Estimated by a model fitted to DFT

Q: What does ML-estimated HSE06 give for a nearest-neighbor Cu_Hf–Si_Hf pair in baddeleyite-type hafnium(IV) oxide?
A: The pairing energy ((Cu_Hf-Si_Hf)⁰ from Cu_Hf⁰ + Si_Hf⁰, > 0 is attractive) is 1.08 eV.

Task: estimate the ML-estimated HSE06 result for S on Si's site next to interstitial Na in diamond cubic Si (space group Fd-3m).
Answer: pairing energy ((S_Si-Na_i)⁺² from S_Si⁺¹ + Na_i⁺¹, > 0 is attractive) -0.14 eV

Q: What does surrogate HSE06 give for a nearest-neighbor Y_Ga–V_Ga pair in cubic gallium monoarsenide?
A: The pairing energy ((Y_Ga-V_Ga)⁻¹ from Y_Ga⁰ + V_Ga⁻¹, > 0 is attractive) is 0.41 eV.

Q: What does surrogate HSE06 give for In on Ga's site next to Ti on Ga's site in wurtzite GaN (space group P63mc)?
A: The pairing energy ((In_Ga-Ti_Ga)⁰ from In_Ga⁰ + Ti_Ga⁰, > 0 is attractive) is 0.05 eV.

Task: estimate the estimated HSE06 result for a nearest-neighbor Li_Zn–Sc_Zn pair in indium gallium zinc oxide (space group P2/m) (alloy in an ordered configuration).
Answer: pairing energy (n-type limit, E_F = E_c, > 0 is attractive) 0.49 eV

Task: estimate the ML-HSE06 result for a nearest-neighbor Ti_Al–Li_i pair in 2H-aluminium nitride.
Answer: pairing energy ((Ti_Al-Li_i)⁻¹ from Ti_Al⁻¹ + Li_i⁺¹ + e⁻, > 0 is attractive) 1.26 eV

Task: estimate the ML-estimated HSE06 result for a nearest-neighbor Al_Y–P_O pair in cubic yttrium sesquioxide.
Answer: pairing energy (n-type limit, E_F = E_c, > 0 is attractive) 0.75 eV

Task: estimate the estimated HSE06 result for N on O's site next to Sb on Si's site in α-quartz SiO2 (space group P3221).
Answer: pairing energy (E_F = E_v + E_g/2, > 0 is attractive) 2.6 eV

Task: estimate the ML-predicted HSE06 result for a nearest-neighbor In_Zr–Si_O pair in monoclinic zirconium(IV) oxide (space group P21/c).
Answer: pairing energy ((In_Zr-Si_O)⁺¹ from In_Zr⁻¹ + Si_O⁺², > 0 is attractive) 1.25 eV

Q: What does ML-estimated HSE06 give for interstitial Cr next to interstitial F in α-Al2O3 (space group R-3c)?
A: The pairing energy (neutral defects, > 0 is attractive) is 4.34 eV.

Task: estimate the estimated HSE06 result for B on Ga's site next to C on Sb's site in zinc-blende GaSb (space group F-43m).
Answer: pairing energy (neutral defects, > 0 is attractive) -0.54 eV

Q: What does ML-predicted HSE06 give for a nearest-neighbor In_Hf–La_Hf pair in hafnium zirconate (space group Pc) (alloy in an ordered configuration)?
A: The pairing energy (neutral defects, > 0 is attractive) is 0.93 eV.